Compound  Symmetry  Theory  Remark  Maximum zone-center phonon frequency (no LO-TO splitting) [1/cm]
AgGe2Si21O48  P1  ML-r2SCAN meta-GGA  without LO-TO splitting  1271
MgV3O(PO4)3  P2_1/m, No. 11  ML-r2SCAN+U  without LO-TO splitting  1204
Pb2FeVO6  R3, No. 146  ML-PBEsol+U  without LO-TO splitting  741
Sc2ZrTiO7  P4_1, No. 76  ML-r2SCANh  without LO-TO splitting  819
Ac2PaPuN6  P2_1/c, No. 14  ML-r2SCAN meta-GGA  without LO-TO splitting  714
LaTa3O9  P6_3/m, No. 176  ML-r2SCAN meta-GGA  without LO-TO splitting  934
Cu3VI4  P-43m, No. 215  ML-r2SCAN+rVV10  without LO-TO splitting  232
BiMg2CoO6  R3, No. 146  ML-r2SCAN meta-GGA  without LO-TO splitting  642
Li7NbO6  R3, No. 146  ML-r2SCAN meta-GGA  without LO-TO splitting  743
CaCoTeO6  P312, No. 149  ML-r2SCAN meta-GGA  without LO-TO splitting  703
MoP2  P-6m2, No. 187  ML-r2SCAN meta-GGA  without LO-TO splitting  502
Zn3Zr2TiN6  P31m, No. 157  ML-r2SCANh  without LO-TO splitting  720
C13H10N2O  P2_1, No. 4  ML-r2SCAN+rVV10  without LO-TO splitting  3234
CsIrPbH6  P3m1, No. 156  ML-r2SCAN meta-GGA  without LO-TO splitting  2350
Ra2LiLa3AtO11  Fddd, No. 70  ML-r2SCAN meta-GGA  without LO-TO splitting  690
InRhS3  I4_1/amd, No. 141  ML-r2SCAN meta-GGA  without LO-TO splitting  386
SrGe  Cmcm, No. 63  ML-r2SCAN meta-GGA  without LO-TO splitting  192
Co21Hf2Al6  Fm-3m, No. 225  ML-r2SCAN meta-GGA  without LO-TO splitting  369
Pu3Mo2S2O21  C2/c  ML-r2SCAN+U  without LO-TO splitting  1166
Ca2Bi2S5  C2  ML-r2SCAN+rVV10  without LO-TO splitting  291
Ba3La8CuF32  Cm, No. 8  ML-r2SCAN meta-GGA  without LO-TO splitting  479
Rb2Sr3Si3O10  C2/c  ML-r2SCAN meta-GGA  without LO-TO splitting  1041
SrIn2ZrO6  R3, No. 146  ML-r2SCAN meta-GGA  without LO-TO splitting  646
K2LiGaAs2  Ibam, No. 72  ML-r2SCAN+rVV10  without LO-TO splitting  319
ZnV2O6  Pnma, No. 62  ML-r2SCAN meta-GGA  without LO-TO splitting  981
Rb4CdBr6  R-3c  ML-r2SCAN+rVV10  without LO-TO splitting  153
Rb2PuO2Cl4  C2/m  ML-r2SCAN+rVV10  without LO-TO splitting  1007
Li4PbPdO6  C2, No. 5  ML-r2SCAN meta-GGA  without LO-TO splitting  585
Zr2AlZn2  I-4  ML-r2SCAN meta-GGA  without LO-TO splitting  325
Ba3PbUS6  R-3c  ML-r2SCAN+rVV10  without LO-TO splitting  307
NbC4N3  Ima2  ML-r2SCAN+rVV10  without LO-TO splitting  2305
In2TeSe  P-6m2  ML-r2SCAN meta-GGA  without LO-TO splitting  209